Ca₄GeN₄(10-1) slab in #14, from the bulk band edges
functional: ML-r²SCAN
ionization energy: 3.39 eV

CsTl₂MgF₅ (cesium thallium magnesium fluoride) in #71, (010) surface, from the bulk band edges
functional: ML-HSE
ionization energy: 6.32 eV

HfGeO₄(101) slab in #141, from the bulk band edges
functional: ML-r²SCAN
ionization energy: 6.68 eV

K₃Na₂AuP₂ (potassium sodium gold phosphide) in #194, (10-13) surface, from the bulk band edges
functional: ML-r²SCAN
ionization energy: 2.07 eV

RaIn4Se7 in P1, (100) surface, from the bulk band edges
functional: ML-HSE
ionization energy: 6.21 eV

Li₃ReIrF₁₂ (lithium rhenium iridium fluoride) in #136, (110) surface, from the bulk band edges
functional: ML-HSE
ionization energy: 8.38 eV

Sr₃Ta₂V₃PO₁₈(010) slab in #14, from the bulk band edges
functional: ML-r²SCAN
ionization energy: 7.51 eV

AgZnInSe₃ (silver zinc indium selenide) in #8, (010) surface, from the bulk band edges
functional: ML-r2SCAN+rVV10
ionization energy: 5.33 eV

CdZrN₂ (cadmium zirconium nitride) in #122, (110) surface, from the bulk band edges
functional: ML-r²SCAN
ionization energy: 4.50 eV

GeSiO₃(10-1) slab in #13, from the bulk band edges
functional: ML-HSE
ionization energy: 6.84 eV

La3Si6N11 in P4bm, (100) surface, from the bulk band edges
functional: ML-HSE
ionization energy: 5.16 eV

K₂Na₂CdH₁₂Os₂Ru(22-1) slab in #15, from the bulk band edges
functional: ML-HSE
ionization energy: 4.68 eV